Surrogate-model predictions

## P6<sub>3</sub>/mmc PdTe(10-10)/R-3m Sb<sub>2</sub>Te<sub>3</sub>(0001)
ML-predicted r2SCAN+rVV10 results
remark: this method failed a lab check: work of separation
work of separation (WoS): 0.31 J/m²

## R-3m PdCoO<sub>2</sub>(01-15)/R-3m Ti<sub>5</sub>Al<sub>2</sub>C<sub>3</sub>(0001)
ML-predicted r2SCAN+rVV10 results
work of separation (WoS): 5.09 J/m²

## R-3m As(0001)/P2<sub>1</sub>2<sub>1</sub>2<sub>1</sub> BeO<sub>2</sub>H<sub>2</sub>(001)
ML-predicted r2SCAN+rVV10 results
remark: this method failed a lab check: work of separation
work of separation (WoS): 0.23 J/m²

## Fm-3m NiSi<sub>2</sub>(110)/P-4m2 HgCdTe<sub>2</sub>(100) [zincblende (110)]
ML-predicted r2SCAN+rVV10 results
remark: this method failed a lab check: work of separation
work of separation (WoS): 0.67 J/m²